- AlTi4Os5 (P4/mmm): ML-r²SCAN elastic constant (C13) 146 GPa
- LaPt2Al2 (I4/mmm): ML-r²SCAN elastic constant (C13) 112 GPa
- Ho4NiGa3 (R-3m): ML-r²SCAN elastic constant (C13) 42 GPa
- Ca2Pd4CuAl3 (P-4m2): ML-r²SCAN elastic constant (C13) 90 GPa
- Ir3Si4 (P42/mnm): ML-r²SCAN elastic constant (C13) 152 GPa
- La5Sb3Se (P63/mcm): ML-r²SCAN elastic constant (C13) 36 GPa
- CdNiAl (Pnma): ML-r²SCAN elastic constant (C13) 71 GPa
- CaAlPt2In (I-4m2): ML-r²SCAN elastic constant (C13) 96 GPa
- NiTiInAl (P4mm): ML-r²SCAN elastic constant (C13) 92 GPa
- Ce2PrHf6Al3Si2 (Cmmm): ML-r²SCAN elastic constant (C13) 59 GPa
- YI3 (yttrium(III) iodide) (R-3): ML-r2SCAN+rVV10 elastic constant (C13) 5 GPa
- RuIr3S8 (Immm): ML-r²SCAN elastic constant (C13) 107 GPa
- Mn8Cr16Ge7SbN8 (I4mm): ML-r²SCAN elastic constant (C13) 59 GPa
- La8Zn3In2 (C2/m): ML-r²SCAN elastic constant (C13) 25 GPa
- Pt4AlSi (P4/mmm): ML-r²SCAN elastic constant (C13) 154 GPa
- TaRhSi (Ima2): ML-r²SCAN elastic constant (C13) 179 GPa